GeSi$_7$C$_8$ [P6$_3$mc], Vac$_{Si}$ | ML-DD-RSH-CAM (remark: further charges may be stable) | (0/-) CTL above the VBM: 1.89 eV
Ag$_2$SnTe$_2$S [Cmc2$_1$], Ta$_{Te}$ | ML-r2SCAN+rVV10 with HSE06 band edges (remark: further charges may be stable) | (0/-) CTL above the VBM: 0.43 eV
Y$_3$ONS$_2$ [C2/m], B$_{N}$ | ML-r2SCAN with HSE06 band edges (remark: further charges may be stable) | (0/-) CTL above the VBM: 2.37 eV
Cu$_2$BeSiS$_4$ [I$\bar{4}$2m], N$_{S}$ | ML-r2SCAN with HSE06 band edges (remark: further charges may be stable) | (0/-) CTL above the VBM: 0.63 eV
2H epsilon-gallium selenide, I$_{Se}$ | ML-hybrid DFT (HSE06) (remark: further charges may be stable) | (0/-) CTL above the VBM: 1.45 eV
CuPO$_2$ [I$\bar{4}$2d], Vac$_{O}$ | ML-hybrid DFT (HSE06) (remark: further charges may be stable) | (0/-) CTL above the VBM: 1.68 eV
K$_3$NaFeWO$_8$ [P3m1], K$_{Na}$ | ML-r2SCAN with HSE06 band edges (remark: further charges may be stable) | (0/-) CTL above the VBM: 3.48 eV
BaZnGaF7 [P21/c], Pd on F's site | ML-r2SCAN with HSE06 band edges (remark: further charges may be stable) | (0/-) CTL above the VBM: 4.56 eV